About these data: all values are estimated by a machine-learned model of the named method and are neither calculated nor measured. Some random noise has been added.

Checked the surrogate HSE06 pair binding strength (energy by which the neutral pair lies below its separate neutral constituents) for a complex of Zr at an interstitial site and the Be-on-Al substitution at nearest-neighbour separation in θ-Al2O3 and got 7.3 eV.
The binding energy (drop in energy from two distant neutral defects to one neutral pair) for the Mo-on-Zr substitution next to one Fe atom in place of a host Si atom in zircon, ZrSiO4, according to surrogate HSE06, is 1.1 eV.
When a pair of adjacent defects in InP (F-43m) comprising the Se_P substitutional defect and a single Cr atom replacing In is treated with surrogate HSE06, the binding energy (cost of moving the two defects far apart, all species neutral) is 0.4 eV.
Going by surrogate HSE06, the pair binding strength (energy by which the neutral pair lies below its separate neutral constituents) for the V_O defect in cuprite Cu2O after capturing Zr at an interstitial site should be 1.2 eV.
When a vacancy on the Se sublattice and F at a site normally held by Se in adjacent positions in the monolayer WSe2 lattice (remark: all defects neutral) is treated with surrogate HSE06, the defect-defect binding energy is 1.25 eV.
For the binding energy (energy released when two neutral defects form a neutral pair) of the first-neighbour pair formed by a single Bi atom replacing Mo and one Cl atom adsorbed on the sheet in monolayer MoTe2, surrogate HSE06 yields 0.3 eV.
Based on surrogate HSE06, the binding energy (energy released when two neutral defects form a neutral pair) for a single Fe interstitial and the C_i defect on neighbouring sites in zinc-blende GaAs is estimated at 3.0 eV.
Our surrogate HSE06 estimate of the neutral-pair binding energy for one In atom in place of a host Sn atom adjacent to the Si-on-O substitution in rutile SnO2 is about 1.6 eV.
In surrogate HSE06, the pairwise binding energy associated with the Ge vacancy adjacent to a single Zn atom replacing Ge in GeO2 (P3121) (remark: all defects neutral) is about 3.19 eV.
If surrogate HSE06 is used for one Fe atom in an interstitial position with a single Si atom replacing Se as its nearest neighbour in zinc-blende ZnSe, the resulting pair dissociation energy (energy needed to split the neutral pair into isolated neutral defects) is 3.38 eV.
The pair dissociation energy (energy needed to split the neutral pair into isolated neutral defects) that surrogate HSE06 assigns to the Au interstitial and a single F interstitial on neighbouring sites in SrTiO3 is 1.41 eV.
For a system consisting of bulk 2H-MoS2 containing the H_S substitutional defect and Au substituting for Mo as nearest neighbours (remark: all defects neutral), the surrogate HSE06 binding energy is 1.3 eV.
In surrogate HSE06, the pair stabilization energy (energy saved by combining two neutral defects into a neutral complex) associated with the nearest-neighbour configuration of P occupying one Ga site and the Li-on-Ga substitution in Ga2O3 (C2/m) is 5.44 eV.
The entry for Mg occupying one Si site directly beside an interstitial Hf atom in HfSiO4 records the surrogate HSE06 pair binding energy (energy of the isolated neutral defects minus that of the neutral pair) as about 10.0 eV.
For a system consisting of a pair of adjacent defects in ZnO comprising substitutional C on the Zn site and a vacancy on the O sublattice, the surrogate HSE06 defect binding energy (pair and separate parts all uncharged, positive means bound) is 0.73 eV.
Checked the surrogate HSE06 pair dissociation energy (energy needed to split the neutral pair into isolated neutral defects) for one Fe atom in place of a host Zr atom as a nearest neighbour of a vacancy left by a missing Zr atom in zircon, ZrSiO4 and got about 1.20 eV.
Estimated neutral-pair binding energy (positive when the pair is more stable than its separate neutral parts) for the 1NN complex of the Ba-on-La substitution with the C_O substitutional defect in hexagonal La2O3 (surrogate HSE06): -0.3 eV.
